Estimates, from a fitted model

Columns: ML-estimated thermal expansion coefficient [10⁻⁶/K]; ML-estimated modulus of rigidity [GPa]; ML-estimated hardness [HV]
Sn0.99Si0.01: 17.0, 19.0, 84
Zn6FeN5 (P63/mcm): 9.6, 61, 722
Hf2P: 8.5, 87, 1068
Sr2HfF8 (Pnma): 16.5, 33.3, 266
Ca7V4O17: 11.3, 38.0, 527
La3Sr2C3Cl7O25: 24.8, 16.2, 196
Bi4S3O12: 14.0, 26.8, 244
CuHg2InS4: 6.5, 20.2, 137